| crystal | space group | method | gap slope with pressure [meV/GPa] |
|---|---|---|---|
| Ba2Li2O3S3SiZn | No. 1 | ML-r²SCAN | 36 |